Estimated by a model fitted to DFT

Crystal	Case	Method	Complex binding energy for total charge +1 [eV]
polar orthorhombic HfO2	Be on Hf's site next to O on Hf's site	ML-predicted HSE06	1.5